ML estimates (not simulated directly).

Crystal  Space group  System  Method  Remark  Result
V4As3 on SiGe(110)  -  -  ML-r2SCAN  -  interface energy 1.15 J/m²
orthorhombic LaYO3(110)/rhombohedral ScCl3(0001) heterostructure  -  -  ML-r2SCAN+rVV10 with HSE06 band edges  -  valence offset (film less substrate) 3.05 eV
NiPd  C2/m  (20-1) slab  ML-r2SCAN  -  work function 4.71 eV
Tm6MgGePt6O24  P-1  -  ML-r2SCAN  -  mean lattice thermal conductivity with one isotope of each element at 300 K by the Boltzmann equation in r2SCAN 8.7 W/(m K)
Sn on BP(110)  -  -  ML-r2SCAN  -  interface energy 1.40 J/m²
MgCrO4  P63mc  (10-10) surface  an ML model of the study of adsorption in HSE06+D4 (starting from r2SCAN's structures)  -  adsorption energy of F by HSE06+D4 1.58 eV
cubic CeO2(111)/trigonal Te(10-10) heterostructure  -  -  ML-r2SCAN+rVV10 with HSE06 band edges  -  valence offset (film less substrate) -2.56 eV
Ga2Si2Sr  P-3m1  -  ML-r2SCAN  -  formation energy -0.31 eV/atom
Ga3InO6  P-1  oxygen-site chlorine (ClO), growth conditions most conducive to defect formation  ML-r2SCAN with HSE06 band edges  further charges may be stable  formation energy with Fermi level in mid gap 0.17 eV
GdGe6Ni6  P6/mmm  -  ML-r2SCAN  -  estimated band gap 0.00 eV
Cs2HgSe4Sn  C2/c  -  ML-r2SCAN+rVV10  -  hole mass 1.65 m_e
BiS3Sc  P2_1/m  bismuth-site lead (PbBi)  ML-r2SCAN+rVV10 with HSE06 band edges  further charges may be stable  transition level above valence band (0/-1) 0.22 eV
CSbZr2  P6_3/mmc  (11-20) slab  ML-r2SCAN  -  surface energy 1.47 J/m2
Be6Ge3N20Sn7Zn4  Pc  -  ML-HSE06  -  formation energy -0.28 eV/atom
Ba3O6Sb  R-3  -  ML-r2SCAN  -  shear modulus 19.7 GPa
Ba2Al4PtAu11  I4mm  -  ML-r2SCAN  without LO-TO splitting  highest zone-center phonon frequency 306 cm-1
GeO3Si  P-31m  (2-1-11) slab  ML-r2SCAN+D4  -  surface energy 0.74 J/m2
NSe2Zr6  C2/m  (131) slab  ML-r2SCAN  -  surface energy 1.41 J/m2
B2O2S  P-3m1  -  ML-r2SCAN  -  formation energy -1.82 eV/atom
cubic SrN2O6(100)/cubic GaAs(110) heterostructure, fit 2  -  -  ML-r2SCAN+rVV10 with HSE06 band edges  -  valence offset (film less substrate) -4.69 eV
crystalline Re3Cr on amorphous ZrO2  -  -  ML-r2SCAN  a learned potential made the glass; this method failed a lab check  effective work function 4.20 eV
CTa2Te2  R-3m  (0001) slab  ML-r2SCAN+rVV10  -  work function 4.48 eV
Ir2Os2RuSc2Ti  P31m  -  ML-r2SCAN  -  formation energy -0.65 eV/atom
TaRuSb  F-43m  Sn on Sb's site, in the growth that favours it most  ML-r2SCAN with HSE06 band edges  further charges may be stable  formation energy with Fermi level in mid gap 0.14 eV